Surrogate-model predictions

According to estimated r2SCAN+rVV10, AlTi4N3(0001) (P63/mmc) on top of WSi2(110) (I4/mmm) has an interface separation energy of 5.21 J/m^2.

At the estimated r2SCAN+rVV10 level, PtS(101) (P42/mmc) on top of BiI3(01-12) (R-3) shows an interface separation energy of 0.63 J/m^2.

According to estimated r2SCAN+rVV10, Al2O3(0001) (R-3c) on top of K2SiF6(111) (Fm-3m) has an interface separation energy of 0.87 J/m^2.

According to estimated r2SCAN+rVV10, Tl(0001) deposited on ThO2(111) (remark: this method failed a lab check: a work of adhesion's change between two substrates) has a work of interfacial separation per unit area of 0.44 J/m^2.